At the ML-r2SCAN meta-GGA level, Li2MgZrNb2W3O18 [P3, no. 143] shows an electronic permittivity of 4.7. At the ML-r2SCAN meta-GGA level, Ta in Pd at 550 K shows a free energy of segregation to grain boundaries of -0.1 eV. According to ML-r2SCAN with HSE06's shift, glassy Ge0.52As0.29Te0.11Se0.08 (remark: a learned potential made the glass; this method failed a lab check) has an estimated Tauc gap of 0.4 eV. At the ML-r2SCAN meta-GGA level, CaLa7Al8O24 [Pm] shows a bulk modulus of 197 GPa. At the ML-r2SCAN meta-GGA level, the (010) surface of BiScO3 [Pcca] shows a surface energy of 0.6 J/m². At the ML-r2SCAN with HSE06 band edges level, O(i) in Mg2TiO4 [Pnma, no. 62] (remark: further charges may be stable) shows a transition level above valence band (0/-1) of 3.3 eV. According to ML-r2SCAN meta-GGA, a (110)-oriented GaP surface [Pm-3n, no. 223] has an ionization potential of 5.5 eV. According to ML-HSE06+SOC, the GaAs0.8125P0.1875/In0.625Al0.25Ga0.125As0.3125P0.6875 interface grown on GaAs(110) (remark: this method failed a lab check) has a hole barrier from the first layer into the second of 0.2 eV. At the ML-r2SCAN meta-GGA level, Be3SnGe2As6 [I-42d, no. 122] shows an electronic permittivity by r2SCAN of 11. At the ML-r2SCAN+rVV10 with HSE06 band edges level, a TmTl(111) (Pm-3m)/La2Hf2O7(110) (Fd-3m) stack, lattice match 2 (remark: this method failed a lab check; 4f levels left out) shows an electron barrier of 1.2 eV. According to ML-r2SCAN with HSE06's shift, glassy boron magnesium oxynitride (B0.65Mg0.35O1.136N0.126) (remark: a learned potential made the glass; this method failed a lab check) has an estimated Tauc gap of 6.1 eV. According to ML-HSE06 hybrid DFT, a (010)-oriented NaCd2CrF8 surface [Cmmm, no. 65] (from the bulk band edges) has an ionization potential of 8.5 eV. According to ML-r2SCAN+rVV10 with HSE06 band edges, scheelite-structured CaMoO4(112) covered by Ir(001) has an electron barrier of 1.2 eV. According to ML-r2SCAN meta-GGA, YMg3Fe14SiMo [Pca21, no. 29] has a bulk modulus of 115 GPa. At the ML-r2SCAN meta-GGA level, Ga3SbSeS2 [Cm, no. 8] shows an electronic permittivity by r2SCAN of 7.9. According to ML-HSE06+SOC, the In0.75Al0.25As0.3125P0.125Sb0.5625/Hg0.3125Mg0.6875Te interface grown on CdTe(001) (remark: this method failed a lab check) has an electron barrier from the first layer into the second of 0.6 eV.